| compound | symmetry | case | theory | result |
|---|---|---|---|---|
| rhombohedral Sc4Zr5 | #166 | (11-26) surface | ML-r2SCAN meta-GGA | WF 3.4 eV |
| orthorhombic LaLi2P4Re | #31 | - | ML-r2SCAN meta-GGA | heat of formation -0.8 eV per atom |